Calculated results with some random noise added

{"compound": "monoclinic HfO2", "space_group": "P21/c", "system": "Lu on Hf's site next to Zr on Hf's site", "method": "approximate hybrid DFT (HSE06)", "transition level above valence band (+1/0) [eV]": 0.18}
{"compound": "diamond cubic Si", "space_group": "Fd-3m", "system": "In on Si's site next to N on Si's site", "method": "approximate hybrid DFT (HSE06)", "binding energy (positive if they attract) (Fermi level at mid-gap) [eV]": 1.78}
{"compound": "β-Ga2O3", "system": "Ti(Ga)-Li(Ga) complex", "method": "approximate hybrid DFT (HSE06)", "binding energy (positive if they attract) (Li_Ga(-1) + Ti_Ga(+1) → Li_Ga–Ti_Ga(0)) [eV]": 1.14}
{"compound": "4H-SiC", "space_group": "P63mc", "system": "Mg(Si)-Ga(Si) complex", "method": "approximate hybrid DFT (HSE06)", "binding energy (positive if they attract) (between neutral defects) [eV]": 0.35}